# Predictions of a model fitted to DFT for materials that may not exist (not calculations)

junction between Si0.53125Ge0.40625Sn0.0625 and Ge, pseudomorphic on GaAs(001)
functional: ML-HSE06 + SOC
estimated band gap of Ge: 0.71 eV

In0.375Ga0.625As/Hg0.25Zn0.1875Mg0.5625S on GaAs(001)
functional: ML-HSE06 + SOC
estimated band gap of Hg0.25Zn0.1875Mg0.5625S: 2.79 eV

junction between GeSn (Sn fraction 0.0625) and SiSn (Sn fraction 0.0625), pseudomorphic on Si(001)
functional: ML-HSE06 + SOC
estimated band gap of Si0.9375Sn0.0625: 0.83 eV

junction between InGaAs (In fraction 0.5) and In0.25Al0.75P0.625Sb0.375, pseudomorphic on GaAs(001)
functional: ML-HSE06 + SOC
estimated band gap of In0.25Al0.75P0.625Sb0.375: 1.23 eV

junction between InGaAs (In fraction 0.875) and In0.0625Ga0.9375As0.375Sb0.625, pseudomorphic on GaAs(001)
functional: ML-HSE06 + SOC
estimated band gap of In0.0625Ga0.9375As0.375Sb0.625: 0.624 eV

junction between ZnMgSe (Zn fraction 0.6875) and AlAs, pseudomorphic on GaAs(001)
functional: ML-HSE06 + SOC
estimated band gap of AlAs: 1.98 eV

GaAs0.3125Sb0.6875/CdS0.5625Se0.4375 on GaP0.3125Sb0.6875(110)
functional: ML-HSE06 + SOC
estimated band gap of CdS0.5625Se0.4375: 1.72 eV

In0.1875Al0.8125As/Cd0.1875Mg0.8125Se0.8125Te0.1875 on GaAs0.8125Sb0.1875(001)
functional: ML-HSE06 + SOC
estimated band gap of Cd0.1875Mg0.8125Se0.8125Te0.1875: 2.41 eV

junction between GaAsSb (Sb fraction 0.4375) and In0.25Al0.375Ga0.375As0.375P0.625, pseudomorphic on Ge0.875Sn0.125(110)
functional: ML-HSE06 + SOC
estimated band gap of In0.25Al0.375Ga0.375As0.375P0.625: 1.83 eV

junction between SiGe (Ge fraction 0.90625) and AlP, pseudomorphic on GaAs(001)
functional: ML-HSE06 + SOC
estimated band gap of AlP: 1.86 eV

junction between InAlSb (In fraction 0.375) and In0.875Ga0.125As0.6875P0.3125, pseudomorphic on InAs(110)
functional: ML-HSE06 + SOC
estimated band gap of In0.875Ga0.125As0.6875P0.3125: 0.420 eV

junction between InAlAs (In fraction 0.6875) and AlAsSb (Sb fraction 0.375), pseudomorphic on In0.8125Al0.1875As(001)
functional: ML-HSE06 + SOC
estimated band gap of AlAs0.625Sb0.375: 1.37 eV

junction between In0.25Ga0.75As0.5625P0.4375 and MgSSe (Se fraction 0.125), pseudomorphic on CdS(110)
functional: ML-HSE06 + SOC
estimated band gap of MgS0.875Se0.125: 3.75 eV

junction between Al0.625Ga0.375As0.25P0.75 and GaAs, pseudomorphic on GaAs(001)
functional: ML-HSE06 + SOC
estimated band gap of GaAs: 1.30 eV

Zn0.125Mg0.875S0.25Te0.75/Al0.625Ga0.375As0.4375Sb0.5625 on In0.962Ga0.038P(110)
functional: ML-HSE06 + SOC
estimated band gap of Al0.625Ga0.375As0.4375Sb0.5625: 1.38 eV

junction between InAsP (P fraction 0.9375) and AlAs, pseudomorphic on GaAs0.5Sb0.5(001)
functional: ML-HSE06 + SOC
estimated band gap of AlAs: 1.66 eV

Zn0.375Cd0.625Se/In0.625Ga0.375As0.625Sb0.375 on GaSb(110)
functional: ML-HSE06 + SOC
estimated band gap of In0.625Ga0.375As0.625Sb0.375: 0.161 eV

GaAs0.5625P0.4375/Ge on AlAs0.8125P0.1875(001)
functional: ML-HSE06 + SOC
estimated band gap of Ge: 0.71 eV

Al0.3125Ga0.6875As0.8125P0.1875/Al0.4375Ga0.5625As on GaAs(110)
functional: ML-HSE06 + SOC
estimated band gap of Al0.4375Ga0.5625As: 1.92 eV

junction between GaAsSb (Sb fraction 0.1875) and In0.5625Al0.1875Ga0.25P, pseudomorphic on InP(001)
functional: ML-HSE06 + SOC
estimated band gap of In0.5625Al0.1875Ga0.25P: 1.62 eV

junction between In0.6875Ga0.3125As0.8125P0.1875 and In0.5625Al0.1875Ga0.25As, pseudomorphic on InP(110)
functional: ML-HSE06 + SOC
estimated band gap of In0.5625Al0.1875Ga0.25As: 0.89 eV

Ge/Si0.28125Ge0.71875 on Si0.75Ge0.25(001)
functional: ML-HSE06 + SOC
estimated band gap of Si0.28125Ge0.71875: 0.75 eV

junction between Ge and In0.3125Ga0.6875As0.5P0.5, pseudomorphic on In0.375Al0.625As(001)
functional: ML-HSE06 + SOC
estimated band gap of In0.3125Ga0.6875As0.5P0.5: 1.14 eV

Al0.0625Ga0.9375As0.375P0.625/Zn0.375Cd0.625S on Si0.5Ge0.5(001)
functional: ML-HSE06 + SOC
estimated band gap of Zn0.375Cd0.625S: 2.32 eV